Estimates, from a fitted model

For each compound: ML-estimated lattice part of the thermal conductivity [W m⁻¹ K⁻¹]; ML-estimated highest optical phonon frequency [cm⁻¹]; ML-estimated volume per atom [Å³ per atom]
Cu2Ga0.2Ge0.8Se3 | 2.12 288 21.7
silicon monotelluride | 4.87 359 26.9
Nd0.765Pr0.085Fe4Sb12 | 1.18 255 22.4
Mn0.016Cr0.784CoSb | 3.86 300 16.36
holmium(III) selenide (P-4m2, No. 115) | 2.37 208 25.6
LaAsSe0.8S0.2 | 2.61 262 25.0
C0.4Ga0.6 | 8.9 698 12.82
ScHfCo2Sb2 | 6.4 266 18.28
SnCdAg2Te4 | 0.85 184 32.6
Nb0.85Co0.96Ir0.04Sb | 4.06 278 17.74
potassium thiogallate | 2.18 394 24.9
Ba1.01AgSb0.7P0.3 | 1.90 194 29.5
CsP2 | 0.72 583 33.7
Nb0.8Ni0.2Co0.8Sb | 3.13 305 17.71
Li2BaSiSe4 (I-42m, No. 121) | 1.58 468 24.8
BiCoTb | 2.99 201 21.9
Ag2NaSb | 0.464 175 21.6
Ta0.81Co0.95Ru0.05Sb | 2.58 286 17.57
RuDySb2 | 2.78 216 22.1
Cu0.2Li0.8InSe2 | 2.61 340 24.8
Ba5Al2Sb6 | 0.79 260 36.6
TiSeO | 3.83 581 17.16
PbCoIr | 2.73 211 15.94
Zn2YSb2 (P-3m1, No. 164) | 2.98 200 25.0
NbGeSb | 8.7 269 18.92
Ag0.01Bi2S2.98Se0.02 | 0.92 295 25.2
Sb8S3 | 0.89 244 27.2
InSb0.06As0.94 | 12.1 221 28.2
EuGeRh | 3.30 246 20.4
GaNi3Sb3 | 3.15 269 17.83
Cu6LaCs2PS5 | 0.96 407 21.3
BiTbSe | 2.80 170 26.7